## Nb4CoSi (#124)
ML-r²SCAN results
spin polarization ratio at the Fermi energy (absolute value): 2 %

## ordered Ba0.5Ca0.5ClF (#129)
ML-r2SCAN shifted to the HSE06 gap results
birefringence at 589 nm: 0.020

## GeSiS4 (I-4), Cl on S's site
ML-r2SCAN with HSE06 band edges results
remark: further charges may be stable
donor ionization energy (+/0): 1.4 eV

## YIn2O4 (C2/c), (10-1) surface, from the bulk band edges
ML-HSE06 results
electron affinity: 3.1 eV

## LaAlGe3O9 (#148)
ML-DD-r2SCANH with spin-orbit coupling results
DD-r²SCANH E_g(min. direct) − E_g(fundamental): 0.16 eV

## amorphous 31.6La2O3–57.9HfO2–10.5SiO2 (mol%)
ML-r2SCAN+rVV10 results
remark: a learned potential made the glass
avg. CN of cations: 6.4

## NbTa3C2N2 (R-3m)
ML-PBEsol results
ρ: 13 g/cm3

## UAl5Pd5Pt5 (#129)
ML-r²SCAN results
700–1350 nm absorption cross section per volume of a sphere in water in the small-particle limit: 4.7 μm²/μm³

## YbI2 (#58)
ML-r2SCAN+rVV10 results
characteristic Debye temperature Θ: 128 K

## Cs3AlAs2 (#14)
ML-r2SCAN+rVV10 results
estimated lowest direct bandgap including spin-orbit interaction: 1.2 eV

## Hf5Zr4 (#193)
ML-r²SCAN results
imaginary part of the interband dielectric function at 2 eV: 25

## Rb2Na10Ca8V9P2O42 (P-1)
ML-r2SCAN+U results
average volume per atom: 14 Å³/atom

## Ru3InCu (#62)
ML-r²SCAN results
imaginary part of the relative permittivity at 633 nm: 36

## La2Si3O9 (#176), O vacancy, at the defect's most favorable μ limit
ML-r2SCAN with HSE06 band edges results
remark: further charges may be stable
formation energy at the VBM for charge state 0: 1.3 eV

## NaCaVF6 (#163)
ML-r2SCAN+U+rVV10 shifted to the HSE06 gap results
direct absorption coefficient at 589 nm: 0 per μm

## ordered W0.5Mo0.5N2H2 (#187)
ML-r2SCAN+rVV10 shifted to the HSE06 gap results
long-wavelength birefringence: 0.3

## YBiSe3 (#11)
ML-r2SCAN+rVV10 results
specific heat at constant volume at 298 K: 0.23 J/(g K)

## Ba5Al5Fe33Sn16 (#187)
ML-r²SCAN results
shear sound velocity: 2.3 km s⁻¹

## BiV5O14 (#62)
ML-r2SCAN shifted to the HSE06 gap results
photovoltaic efficiency limit of a 0.5 μm film from direct optical transitions: 2 %

## Bi3AlSe6 (#36)
ML-r2SCAN + spin-orbit coupling results
E_g (r2SCAN+SOC): 0.7 eV

## Sr4As3 (I-43d)
ML-r2SCAN+rVV10 results
√⟨v_F²⟩: 1.9 ×10⁵ m/s

## Sr5B4TeO14 (#128)
ML-r²SCAN results
infrared intensity I_IR of the strongest IR-active phonon: 4328 km/mol

## HfO2 (#14), Fe replacing Hf, at the defect's most favorable μ limit
ML-r2SCAN with HSE06 band edges results
remark: further charges may be stable
formation energy at the VBM for charge state 0: 2.5 eV

## TiV3C4 (#25)
ML-r²SCAN results
characteristic Debye temperature Θ: 974 K